{"compound": "InZn2F7", "space_group": "P2_1/c", "method": "ML-r2SCAN", "volume per atom [Å^3/atom]": 12.2}